Within an ML model of a dielectric-dependent hybrid+SOC, the junction between PbHfO3 and BaGe0.75Sn0.25O3, (001) orientation, at the in-plane lattice constant of BaHf0.5Sn0.5O3 (remark: this method failed a lab check) is found to have a VBM of PbHfO3 relative to BaSn0.25Ge0.75O3 of 0.6 eV. Within ML-r²SCAN, the (001) surface of HfTiIr2Ag4 in P2/c is found to have an E_surf of 1.0 J/m2. non-crystalline Ge7Se74Te19 was studied in ML-r²SCAN (remark: a learned potential made the glass), where its static relative permittivity εr equals 13. Within ML-HSE, Tl on Zn's site in Zn4P6ON12 in I-43m (remark: further charges may be stable) is found to have an acceptor ionization energy (0/−1) of 2.1 eV. Within ML-GGA-PBEsol, Tm2Hf2CN3 in P6_3/mmc is found to have a bulk modulus B0 of 221 GPa. Within ML-r²SCAN, CdIn2SiAs4 in I-42m is found to have a predicted Eg of 0.6 eV. Within ML-r²SCAN, amorphous SiO2/HfO2 with an oxide layer of 75% W and 25% Ho (remark: a learned potential made the glass; this method failed a lab check; the HfO2 is largely crystalline) is found to have a threshold voltage shift of -0.18 V. non-crystalline Ge22Se35Te43 was studied in ML-r²SCAN (remark: a learned potential made the glass), where its static relative permittivity εr equals 16. Ca2CrRhO6 (calcium chromium rhodium oxide) in P2_1/c was studied in ML-r²SCAN+U, where its bulk modulus B0 equals 187 GPa. Fm-3m CaS(100) on P4mm PbTiO3(210) was studied in ML-r²SCAN+rVV10 with HSE06 band edges, where its VBM of CaS relative to PbTiO3 equals 0.3 eV. Within ML-r²SCAN, the Sc-Sr-Cu compound Sc3SrCu4 in P-42m is found to have a bulk modulus B0 of 67 GPa. the junction between β-Al1.25In0.25Ga0.5O3 and β-Ga1.25Al0.75O3, (010) orientation, at the in-plane lattice constant of β-In0.25Ga1.75O3 was studied in an ML model of a dielectric-dependent hybrid+SOC (remark: this method failed a lab check), where its CBM of β-Al0.75Ga1.25O3 relative to β-Al1.25In0.25Ga0.5O3 equals 0.0 eV. ZrSc3GaSn3O14 in Cm was studied in ML-r²SCAN, where its electron effective mass equals 0.4 m_e. Within ML-r²SCAN, InAlAs2(001) covered by Pt3Te4 is found to have a γ_int of 0.6 J/m2. KMnF3 in Cc was studied in ML-r²SCAN+U, where its bulk modulus B0 equals 53 GPa. The (11-26) surface of Ti2CN in P6mm was studied in ML-RPBE, where its RPBE adsorption energy of H equals -0.5 eV. the P-3m1 PtTe2(0001)/I4/mmm BaO2(110) interface was studied in ML-r²SCAN+rVV10 (remark: this method failed a lab check), where its ideal work of separation equals 0.4 J/m2. Within ML-r²SCAN, the (01-18) surface of Zr-Tl-Ga compound Zr4TlGa3 in R-3m is found to have an E_surf of 1.4 J/m2. The (010) surface of TbSiSb in Imm2 was studied in ML-r²SCAN, where its E_surf equals 0.7 J/m2. non-crystalline 75.8SiO2–24.2La2O3 (mol%) was studied in ML-HSE (remark: a learned potential made the glass), where its predicted band gap Eg including band-tail states equals 5.8 eV. NiZr on top of a-Al2O3, interfacial oxygen 4.5 nm⁻² was studied in ML-r²SCAN (remark: a learned potential made the glass), where its work of adhesion Wad for rigid separation equals 3.1 J/m2. Fr2MnCl6 (francium manganese chloride) in Fm-3m was studied in ML-r²SCAN+rVV10, where its electron effective mass equals 2.4 m_e. the orthorhombic perovskite-type YAlO3(010)/Ta(110) interface was studied in ML-r²SCAN+rVV10 with HSE06 band edges, where its Schottky barrier Φn equals 3.4 eV. Hf8ZrSn8O27 (hafnium zirconium tin oxide) in R3c was studied in ML-r²SCAN, where its predicted Eg equals 2.8 eV.